Learned estimates of DFT results for real and hypothetical materials:

* tetragonal Zr2AuGa (P4/mmm): ML-DFT (r2SCAN) G 39.5 GPa
* CsRbTaSbO6 (P2/c): ML-DFT (r2SCAN) r2SCAN electronic dielectric constant 3.51
* painite (CaAl9ZrO15(BO3)): ML-DFT (r2SCAN) direction-averaged phonon thermal conductivity of the isotopically pure crystal at room temperature from the Boltzmann transport equation with r2SCAN 6.6 W m⁻¹ K⁻¹
* monoclinic KCON5 (P21/c): ML-DFT (r2SCAN) hole effective mass 15.5 m_0
* cubic Cu2MnSn (Fm-3m), (110) surface: an ML model of the study of adsorption in HSE06 (starting from r2SCAN's structures) HSE06 ΔE_ads(F) -0.64 eV
* Zn3BeS4 (I-42m), Al on Zn's site, in the growth that favours it most: ML-r2SCAN with HSE06 band edges (remark: further charges may be stable) formation energy ΔEf with the Fermi level at the center of the bandgap -0.10 eV
* silica/Pt3Ni interface: ML-DFT (r2SCAN) (remark: a learned potential made the glass; this method failed a lab check) EWF 5.01 eV
* Fm-3m Xe(100) on Cmcm InVO4(011): ML-r2SCAN+rVV10 (remark: this method failed a lab check) ideal work of separation (W_sep) 0.18 J/m2
* K4Ac2ScFeO8 (R-3m): ML-DFT (r2SCAN) hole effective mass 5.0 m_0
* R-3m KYS2(10-14) on Pnma SrTa2O6(100): ML-r2SCAN+rVV10 with HSE06 band edges band offset VBM(KYS2) − VBM(SrTa2O6) 2.88 eV
* trigonal Ba9RaSb2As2O6 (P-3m1): ML-hybrid DFT (HSE06) electronic part of the relative permittivity (εel) 6.10
* triclinic LiMn7Ga8O16 (P1): ML-DFT (r2SCAN) predicted energy gap 0.51 eV